A fitted model's guesses for real and hypothetical materials

junction between InAs and In<sub>0.1875</sub>Al<sub>0.5</sub>Ga<sub>0.3125</sub>As<sub>0.25</sub>Sb<sub>0.75</sub>, coherently strained to (001)-oriented GaAs / ML-HSE06+SOC (remark: this method failed a lab check) / VBM of InAs relative to In<sub>0.1875</sub>Al<sub>0.5</sub>Ga<sub>0.3125</sub>As<sub>0.25</sub>Sb<sub>0.75</sub>: -0.44 eV